Compound; Functional; Remark; Work of separation [J/m²]
stack of two Ag₂WSe₄ monolayers; ML-r²SCAN+rVV10; this method failed a lab check; 0.27
bilayer ZrSeS; ML-r²SCAN+rVV10; this method failed a lab check; 0.28
stack of two ZnGeTe monolayers; ML-r²SCAN+rVV10; this method failed a lab check; 0.30
stack of two BaSb₂F₁₂ monolayers; ML-r²SCAN+rVV10; this method failed a lab check; 0.28